Neural-network predictions for possibly hypothetical materials (not simulated directly)

monoclinic lithium strontium plutonium oxide (LiSr2PuO6) (space group P21/c) by ML-r²SCAN+U+rVV10 and HSE06 => intensity of the strongest infrared line 979 km/mol
rhombohedral Li-Rh-Ga compound Li2Rh3Ga5 (space group R-3m), neutral gallium vacancy, gallium-rich environment by ML-DFT (r2SCAN) => formation energy before relaxation 1.59 eV
orthorhombic Lu-Fe-Al compound Lu2Fe2Al (space group Immm) by ML-DFT (r2SCAN) => elastic stiffness C44 34.0 GPa
Th7Ni5 (space group C2/m) by ML-DFT (r2SCAN) => longitudinal sound velocity 3.13 km s⁻¹
hexagonal La3As2Te (space group P63/mmc) by ML-r²SCAN+rVV10 => elastic stiffness C13 46 GPa
rhombohedral Li2TlAsBr6 (space group R-3) by ML-r²SCAN shifted to the HSE06 gap+SOC => direct absorption coefficient at 589 nm 0.0 per μm
orthorhombic CaBiGaLa2O7 (space group Cmm2) by ML-DFT (r2SCAN) => vibrational Helmholtz free energy at 298 K 16 meV atom⁻¹
K2Hf2O5 (space group P63/m) by ML-hybrid DFT (HSE06) => estimated E_gap with SO coupling 5.47 eV